Co14Mg11O32 (space group #5), missing O atom (v_O) by ML-r2SCAN with HSE06 band edges (remark: further charges may be stable) → (+/0) level relative to the valence band maximum 2.11 eV
NiPd2Rb2S4 (space group #69), S self-interstitial (S_i) by ML-r2SCAN with HSE06 band edges (remark: further charges may be stable) → (+/0) level relative to the valence band maximum 0.27 eV
CsKNaSb (space group #164), Sb self-interstitial (Sb_i) by ML-HSE (remark: further charges may be stable) → (+/0) level relative to the valence band maximum 0.49 eV
HfP2Te6 (space group #43), missing P atom (v_P) by ML-r2SCAN+rVV10 with HSE06 band edges (remark: further charges may be stable) → (+/0) level relative to the valence band maximum 0.50 eV
MgSiAs2 (space group P-4m2), interstitial As by ML-DD-RSH-CAM (remark: further charges may be stable) → (+/0) level relative to the valence band maximum 0.77 eV
CaF6Sn (space group #225), Sb replacing Sn (Sb_Sn) by ML-HSE (remark: further charges may be stable) → (+/0) level relative to the valence band maximum 5.71 eV
Ba2CaWO6 (space group I4/m), Gd on Ba's site by ML-HSE (remark: further charges may be stable; 4f levels left out) → (+/0) level relative to the valence band maximum 3.91 eV
Li3S4V (space group #215), Li on the vanadium site (Li_V) by ML-r2SCAN with HSE06 band edges (remark: further charges may be stable) → (+/0) level relative to the valence band maximum 1.03 eV
Cd2HgTe3 (space group #36), H in an interstitial position (H_i) by ML-HSE (remark: further charges may be stable) → (+/0) level relative to the valence band maximum 1.05 eV
Sr3Al3Ge2SbS14 (space group P321), Sb vacancy by ML-r2SCAN with HSE06 band edges (remark: further charges may be stable) → (+/0) level relative to the valence band maximum 1.28 eV
La2O7Si2 (space group #227), missing Si atom (v_Si) by ML-r2SCAN with HSE06 band edges (remark: further charges may be stable) → (+/0) level relative to the valence band maximum 1.03 eV
BaSe2 (space group #15), As replacing Se (As_Se) by ML-r2SCAN+rVV10 with HSE06 band edges (remark: further charges may be stable) → (+/0) level relative to the valence band maximum 0.26 eV
Ga4SnSe7 (space group Pc), Ga on Sn's site by ML-HSE (remark: further charges may be stable) → (+/0) level relative to the valence band maximum 1.17 eV
As2O8RbV (space group #14), missing O atom (Va_O) by ML-HSE (remark: further charges may be stable) → (+/0) level relative to the valence band maximum 2.18 eV
LaNa4Rb2S10Sc (space group #1), Dy replacing La (Dy_La) by ML-r2SCAN+rVV10 with HSE06 band edges (remark: further charges may be stable; 4f levels left out) → (+/0) level relative to the valence band maximum 0.31 eV
CaMgO7P2 (space group #2), vanadium replacing Mg by ML-r2SCAN with HSE06 band edges (remark: further charges may be stable) → (+/0) level relative to the valence band maximum 3.49 eV
cubic RuTe2, Br replacing Te (Br_Te) by ML-HSE (remark: further charges may be stable) → (+/0) level relative to the valence band maximum 0.73 eV
LaSeF (space group P63/mmc), Br on Se's site by ML-HSE (remark: further charges may be stable) → (+/0) level relative to the valence band maximum 2.63 eV
In2O7Si2 (space group #12), Si self-interstitial (Si_i) by ML-r2SCAN with HSE06 band edges (remark: further charges may be stable) → (+/0) level relative to the valence band maximum 4.20 eV
As2Rb4S5 (space group #8), Rb self-interstitial (Rb_i) by ML-r2SCAN with HSE06 band edges (remark: further charges may be stable) → (+/0) level relative to the valence band maximum 2.08 eV
ordered ZnSn0.5Si0.5P2 (space group #82), N replacing Sn (N_Sn) by ML-r2SCAN with HSE06 band edges (remark: further charges may be stable) → (+/0) level relative to the valence band maximum 0.70 eV
As4Mg (space group #92), C replacing As (C_As) by ML-HSE (remark: further charges may be stable) → (+/0) level relative to the valence band maximum 0.40 eV
InLiTe2 (space group #122), Te on the In site (Te_In) by ML-HSE (remark: further charges may be stable) → (+/0) level relative to the valence band maximum 0.88 eV
AgBi4F13 (space group I-4), O on Bi's site by ML-r2SCAN with HSE06 band edges (remark: further charges may be stable) → (+/0) level relative to the valence band maximum 1.23 eV
AlCuMg2Se4 (space group #121), Zn replacing Cu (Zn_Cu) by ML-HSE (remark: further charges may be stable) → (+/0) level relative to the valence band maximum 2.65 eV
Bi4CdS7 (space group #82), Bi self-interstitial (Bi_i) by ML-r2SCAN+rVV10 with HSE06 band edges (remark: further charges may be stable) → (+/0) level relative to the valence band maximum 1.70 eV
Ga5P3Se3 (space group Pmm2), Al on Ga's site by ML-DD-RSH-CAM (remark: further charges may be stable) → (+/0) level relative to the valence band maximum 0.01 eV
ordered Ge0.25Si0.75 (space group #115), Sb replacing Ge (Sb_Ge) by ML-DD-RSH-CAM (remark: further charges may be stable) → (+/0) level relative to the valence band maximum 0.93 eV
InRh3S8Sn2 (space group #12), Zr replacing In (Zr_In) by ML-r2SCAN+rVV10 with HSE06 band edges (remark: further charges may be stable) → (+/0) level relative to the valence band maximum 0.85 eV
AgNa3O2 (space group #72), Pd replacing Na (Pd_Na) by ML-r2SCAN with HSE06 band edges (remark: further charges may be stable) → (+/0) level relative to the valence band maximum 0.71 eV
GeN4Si2 (space group #9), C replacing N (C_N) by ML-r2SCAN with HSE06 band edges (remark: further charges may be stable) → (+/0) level relative to the valence band maximum 0.68 eV
P2Se3 (space group #14), Se on the P site (Se_P) by ML-HSE (remark: further charges may be stable) → (+/0) level relative to the valence band maximum 1.03 eV